Surrogate-model predictions

## 4H-SiC, Ga_Si substitutional defect paired with the N interstitial at nearest-neighbour distance
ML-predicted HSE06 results
remark: shallow levels aren't counted
ε(-1/-2) above the valence band maximum: 2.67 eV

## m-HfO2, single Hf vacancy paired with substitutional Na on the Hf site at nearest-neighbour distance
ML-estimated HSE06 results
remark: shallow levels aren't counted
-1/-3 ionization level above the VBM: 1.88 eV

## θ-Al2O3, Ta on Al's site next to a vacancy of O
ML-estimated HSE06 results
remark: shallow levels aren't counted
ε(0/-1) referenced to the valence band edge: 5.88 eV

## bixbyite Sc2O3, extra, interstitial hydrogen atom beside a Nb_Sc substitution
estimated HSE06 results
remark: shallow levels aren't counted
energy of the -1/-2 transition above the valence band top: 5.63 eV

## beta-Si3N4, 1NN complex of a single C atom replacing Si with Ga at a site normally held by Si
estimated HSE06 results
remark: shallow levels aren't counted
0/-1 thermodynamic level (from VBM): 1.24 eV

## rhombohedral LaAlO3, one Sr atom in place of a host Al atom in the first coordination shell of Y substituting for La
ML-HSE06 results
remark: shallow levels aren't counted
+1/0 thermodynamic level (from VBM): 0.72 eV

## zincite (ZnO), Mg on the Zn site next to a Cr atom at an interstitial site
surrogate HSE06 results
remark: shallow levels aren't counted
transition level above valence band (+3/+2): 0.52 eV

## CaF2 [Fm-3m], N-on-F substitution with a single Br atom replacing F as its nearest neighbour
estimated HSE06 results
remark: shallow levels aren't counted
+5/+4 ionization level above the VBM: 0.27 eV